- C26H32F2Li4NiO2 (P-1, #2): ML-r²SCAN+rVV10 estimated E_g 2.17 eV